Output of a DFT surrogate for real and hypothetical materials:

With ML-HSE06 hybrid DFT, we obtain for Zn2Te2O5Cl2 (space group P-4) an estimated minimum direct band gap of 4.91 eV.
Calculations on SnCdLi2TeS3 (space group Cm) with ML-r²SCAN+rVV10 yield an average acoustic velocity of 2.18 km/s.